ML-r²SCAN+rVV10 gives the (01-12) surface plane of LaCuZrN2 in P3m1 an ionisation energy of 2.78 eV.
ML-r²SCAN+U predicts that the (11-20) surface plane of Cu2MnF6 in P-3m1 has an ionisation energy of 6.83 eV.
ML-r²SCAN+rVV10 predicts that the (001) surface plane of NbPo2I2 in C2/m has an ionisation energy of 4.99 eV.
ML-r²SCAN+U predicts that the (010) surface of Ni2ZrO4 in P2/c has an ionisation energy of 5.80 eV.